Values estimated by a neural network (not first-principles results)

ML-DFT-r2SCAN run on Cr3Rh/a-HfO2 interface, with 4.5 O/nm² at the interface (remark: a learned potential made the glass; this method failed a lab check) finished: effective work function = 4.5 eV
ML-DFT-r2SCAN run on crystalline Hf3Sn/a-HfO2 interface, with 4.5 O/nm² at the interface (remark: a learned potential made the glass; this method failed a lab check) finished: effective work function = 3.6 eV
ML-DFT-r2SCAN run on crystalline NbRe on amorphous ZrO2 with 7 O/nm² between them (remark: a learned potential made the glass; this method failed a lab check) finished: effective work function = 4.2 eV
ML-DFT-r2SCAN run on largely disordered LaTc on amorphous SiO2 (remark: a learned potential made the glass; this method failed a lab check) finished: effective work function = 2.9 eV
ML-DFT-r2SCAN run on largely disordered ZrTl/a-Al2O3 interface, with 4.5 O/nm² at the interface (remark: a learned potential made the glass; this method failed a lab check) finished: effective work function = 4.0 eV
ML-DFT-r2SCAN run on crystalline TaAlN2/a-HfO2 interface (remark: a learned potential made the glass; this method failed a lab check) finished: effective work function = 3.9 eV
ML-DFT-r2SCAN run on NbRu/a-HfO2 interface, with 2 O/nm² at the interface (remark: a learned potential made the glass; this method failed a lab check) finished: effective work function = 4.1 eV
ML-DFT-r2SCAN run on Co3Nb/a-ZrO2 interface (remark: a learned potential made the glass; this method failed a lab check) finished: effective work function = 4.2 eV
ML-DFT-r2SCAN run on VZn/a-ZrO2 interface (remark: a learned potential made the glass; this method failed a lab check) finished: effective work function = 3.9 eV
ML-DFT-r2SCAN run on IrPb/a-Al2O3 interface (remark: a learned potential made the glass; this method failed a lab check) finished: effective work function = 4.1 eV
ML-DFT-r2SCAN run on W3Ti/a-HfSiO4 interface (remark: a learned potential made the glass; this method failed a lab check) finished: effective work function = 4.1 eV
ML-DFT-r2SCAN run on Ag3Bi/a-Al2O3 interface (remark: a learned potential made the glass; this method failed a lab check) finished: effective work function = 4.2 eV